Estimated by a model fitted to DFT

Compound & Space group & Case & Method & Remark & Result \\
\hline
sapphire (Al2O3) & - & Cl on O's site next to Fe on Al's site & ML-HSE06 & shallow levels aren't counted & transition level below conduction band (-2/-3) 0.02 eV \\
monoclinic ZrO2 & - & As on the O sublattice and a single Nb atom replacing Zr side by side & ML-HSE06 & shallow levels aren't counted & transition level for +4/+3 relative to the VBM 1.97 eV \\
4H-SiC & - & extra, interstitial potassium atom beside beryllium substituting for carbon & ML-estimated HSE06 & - & binding energy (positive if they attract) (Be_C(-2) + K_i(+1) → Be_C–K_i(-1)) 1.58 eV \\
wurtzite AlN & - & Be_Al substitution next to a P_Al substitution & surrogate HSE06 & - & binding energy for all-neutral constituents 3.32 eV \\
HfO2 & Pca21 & N_i^+1, polar orthorhombic & ML-predicted HSE06 & - & migration energy 1.47 eV \\